# Predictions of a model fitted to DFT for known or invented materials (not simulated directly)

With ML-r²SCAN+rVV10, we obtain for the BaF2 (110)–Fe (110) interface (remark: this method failed a lab check) an interfacial work of separation of 0.55 J m⁻².
Calculations on Sn(100) on YSi(111) (CrB structure) with ML-r²SCAN+rVV10 (remark: this method failed a lab check) yield an interfacial work of separation of 1.46 J m⁻².
With ML-r²SCAN+rVV10, we obtain for Ag(001) on Hf-ended HfB2(0001) (aluminium diboride structure) (remark: this method failed a lab check) an interfacial work of separation of 3.28 J m⁻².
Calculations on the InTaO4 (010)–TiAl (101) interface with ML-r²SCAN+rVV10 (remark: this method failed a lab check) yield an interfacial work of separation of 2.40 J m⁻².